Machine-learning estimates, not calculations

## wurtzite AlN (space group P63mc), Se on N's site next to interstitial Li
estimated HSE06 results
association energy for EF = Ev + Eg/2 (positive = bound): -0.43 eV

## A-type La2O3, (W_{La}–Ca_{La}) defect complex
surrogate HSE06 results
association energy for Ca_{La}⁻ + W_{La}³⁻ ⇌ (Ca_{La}-W_{La})⁴⁻ (positive = bound): -0.17 eV

## hafnon (HfO4Si), (Cd_{Si}–As_{Si}) defect complex
ML-estimated HSE06 results
association energy for As_{Si}⁺ + Cd_{Si}⁻ ⇌ (As_{Si}-Cd_{Si})⁰ (positive = bound): 0.47 eV

## 4H-CSi (space group P63mc), (Si_{i}–Co_{i}) defect complex
surrogate HSE06 results
remark: shallow levels aren't counted
ε(3+/2+) − Ev: 0.91 eV

## rutile O2Sn, (Cu_{i}–Na_{Sn}) defect complex
surrogate HSE06 results
association energy for EF = Ev + Eg/2 (positive = bound): 3.42 eV

## LiO3Ta (space group R3c), Mn interstitial migration, rhombohedral, net charge 0
ML-estimated HSE06 results
migration barrier: 1.17 eV

## monoclinic HfO2, (I_{O}–C_{Hf}) defect complex
estimated HSE06 results
remark: shallow levels aren't counted
Ec − ε(3+/+): 4.3 eV

## zinc-blende AlAs (space group F-43m), Ca on Al's site next to interstitial Mn
ML-estimated HSE06 results
association energy for Ca_{Al}⁻ + Mn_{i}⁰ ⇌ (Ca_{Al}-Mn_{i})⁻ (positive = bound): 0.26 eV

## Ta (space group Im-3m), Mg migration by the vacancy mechanism, bcc, on Ta's site, paired with a vacancy of Ta
ML-r²SCAN results
migration barrier: 0.82 eV

## Cu2O (space group Pn-3m), (Fe_{Cu}–F_{O}) defect complex
ML-HSE06 results
association energy for F_{O}⁺ + Fe_{Cu}⁺ ⇌ (F_{O}-Fe_{Cu})²⁺ (positive = bound): -0.66 eV

## In2O3 (space group Ia-3), Ta migration by the interstitial mechanism, bixbyite, charge +4
ML-predicted r²SCAN results
migration barrier: 1.69 eV

## GaN, (N_{i}–La_{Ga}) defect complex
estimated HSE06 results
remark: shallow levels aren't counted
ε(+/0) − Ev: 1.73 eV

## CuAu-type As2GaIn, (Zn_{Ga}–Si_{Ga}) defect complex, compositionally ordered alloy
ML-predicted HSE06 results
association energy for Si_{Ga}⁺ + Zn_{Ga}⁻ ⇌ (Si_{Ga}-Zn_{Ga})⁰ (positive = bound): 0.29 eV

## zinc-blende SZn (space group F-43m), (La_{Zn}–La_{Zn}) defect complex
ML-estimated HSE06 results
association energy for La_{Zn}⁺ + La_{Zn}⁺ ⇌ (La_{Zn}-La_{Zn})²⁺ (positive = bound): -0.35 eV

## BN (space group F-43m), (Mn_{i}–Al_{B}) defect complex
ML-HSE06 results
remark: shallow levels aren't counted
ε(0/-) − Ev: 5.17 eV

## α-quartz SiO2 (space group P3221), Zn on Si's site next to Zn on Si's site
ML-HSE06 results
remark: shallow levels aren't counted
ε(3-/4-) − Ev: 4.45 eV

## beta-Ga2O3 (space group C2/m), Cl on O's site next to W on Ga's site
ML-predicted HSE06 results
association energy for Cl_{O}⁺ + W_{Ga}⁰ ⇌ (Cl_{O}-W_{Ga})⁺ (positive = bound): 0.01 eV

## c-AsB, (Li_{i}–Si_{B}) defect complex
ML-HSE06 results
remark: shallow levels aren't counted
ε(2+/0) − Ev: 1.58 eV

## AlLaO3 (space group R-3c), Zr interstitial migration, rhombohedral, doubly positive
surrogate HSE06 results
migration barrier: 1.64 eV

## HfZrO4 (space group Pc), Se on O's site next to Se on O's site, an ordered alloy
ML-predicted HSE06 results
remark: shallow levels aren't counted
ε(6+/4+) − Ev: 0.86 eV

## AsGa, (Si_{Ga}–Re_{Ga}) defect complex
ML-estimated HSE06 results
association energy for n-type limit, EF = Ec (positive = bound): 0.32 eV

## alpha-Al2O3, (C_{Al}–As_{Al}) defect complex
surrogate HSE06 results
remark: shallow levels aren't counted
ε(3+/+) − Ev: 3.23 eV

## Si, (Na_{Si}–Ge_{Si}) defect complex
estimated HSE06 results
association energy for Ge_{Si}⁰ + Na_{Si}⁻ ⇌ (Ge_{Si}-Na_{Si})⁻ (positive = bound): 0.22 eV

## zinc-blende GeSi, (F_{i}–Cr_{i}) defect complex, compositionally ordered alloy
ML-HSE06 results
remark: shallow levels aren't counted
ε(+/0) − Ev: 0.41 eV